Estimated by a model fitted to DFT

## h-BN in P63/mmc, Sn on B's site next to interstitial H
ML-estimated HSE06 hybrid DFT results
pairing energy (EF at the CBM, isolated defects minus complex): -0.23 eV

## ordered Hf0.5Zr0.5O2 in Pc, (Se_O–W_Zr) defect complex, ordered mixed crystal
estimated HSE06 hybrid DFT results
pairing energy ((Se_O–W_Zr) (q = +4) from Se_O (q = +2) + W_Zr (q = +2), isolated defects minus complex): -0.11 eV

## SrTiO3 in I4/mcm, F hopping between interstitial positions, tetragonal, q=+1
ML-predicted r2SCAN meta-GGA results
migration barrier: 1.7 eV

## CuAu-type In0.5Ga0.5As, (Cd_Ga–W_In) defect complex, ordered mixed crystal
estimated HSE06 hybrid DFT results
pairing energy (neutral defects, isolated defects minus complex): 0.98 eV